## Li2YAsO (P4/mmm)
ML-r²SCAN results
m_h: 0.19 m_0

## Cs2MoO2S2 (C2/c)
ML-r²SCAN+rVV10 results
m_h: 2.9 m_0

## Cs₄ZnSb₂ (R3̄m)
ML-r²SCAN+rVV10 results
m_h: 1.6 m_0

## K₂(N₃)I (P4/mbm)
ML-r²SCAN results
m_h: 2.4 m_0

## Rb₃PuF₇ (Cm)
ML-r²SCAN results
m_h: 48 m_0

## BaPdSO₆ (P1̄)
ML-r²SCAN results
m_h: 6 m_0

## Ba₄GePbS₈ (Pmc2₁)
ML-r²SCAN+rVV10 results
m_h: 2.2 m_0

## Na₃Cs₃Er₂F₁₂ (Ia3̄d)
ML-r²SCAN results
m_h: 15 m_0

## NaLiZr₃O₇ (Fmmm)
ML-r²SCAN results
m_h: 2.5 m_0

## Fe₂SnBO₆ (Cc)
ML-r²SCAN+U results
m_h: 24 m_0

## NH4Eu(SeO4)2 (P21/c)
ML-r²SCAN+rVV10 results
m_h: 15 m_0

## Tl4SCl2 (I-42d)
ML-r²SCAN+rVV10 results
m_h: 0.8 m_0